Surrogate-model predictions

estimated HSE06 gives a nearest-neighbor Pt<sub>Si</sub>–Al<sub>Si</sub> pair in 4H-SiC an E<sub>b</sub> (positive = bound) for neutral pair from neutral constituents of 0.73 eV.
estimated HSE06 gives a nearest-neighbor Cu<sub>i</sub>–Al<sub>Hf</sub> pair in monoclinic HfO<sub>2</sub> an E<sub>b</sub> (positive = bound) for (Al<sub>Hf</sub>–Cu<sub>i</sub>)<sup>+1</sup> formed from Al<sub>Hf</sub><sup>-1</sup> + Cu<sub>i</sub><sup>+2</sup> of 1.53 eV.
estimated HSE06 gives B on Zr's site next to Ti on Zr's site in monoclinic ZrO2 in P21/c an E<sub>b</sub> (positive = bound) for (B<sub>Zr</sub>–Ti<sub>Zr</sub>)<sup>+1</sup> formed from B<sub>Zr</sub><sup>+1</sup> + Ti<sub>Zr</sub><sup>0</sup> of 0.42 eV.